Estimated by a model fitted to DFT

{"formula": "SiTe2 (0001) on a Ta2Si (101) substrate", "xc": "surrogate r²SCAN+rVV10", "ideal work of separation (W_sep) [J/m^2]": 2.1}
{"formula": "Ta-terminated TaN (10−11) (tungsten carbide structure)/Sr (111) interface", "xc": "surrogate r²SCAN+rVV10", "remark": "this method has passed no lab check, and failed one on pairs that react", "separation work [J/m^2]": 2}
{"formula": "NiTiO3 (0001) on a SrAu2O4 (110) substrate", "xc": "surrogate r²SCAN+rVV10", "ideal work of separation (W_sep) [J/m^2]": 1.9}
{"formula": "LaH2 (110) on a SrHg (100) substrate", "xc": "surrogate r²SCAN+rVV10", "ideal work of separation (W_sep) [J/m^2]": 1.1}
{"formula": "Fe(110) on NaCl(001) (rock salt structure)", "xc": "surrogate r²SCAN+rVV10", "remark": "this method failed a lab check: a work of adhesion's change between two substrates", "separation work [J/m^2]": 0.5}
{"formula": "YbIn (110) on a NiSi2 (110) substrate", "xc": "surrogate r²SCAN+rVV10", "ideal work of separation (W_sep) [J/m^2]": 2.4}
{"formula": "YAlO3 (100) on an In4Se3 (010) substrate", "xc": "surrogate r²SCAN+rVV10", "ideal work of separation (W_sep) [J/m^2]": 0.5}
{"formula": "MgB2 (0001) on a Mo3B2 (100) substrate", "xc": "surrogate r²SCAN+rVV10", "ideal work of separation (W_sep) [J/m^2]": 5.1}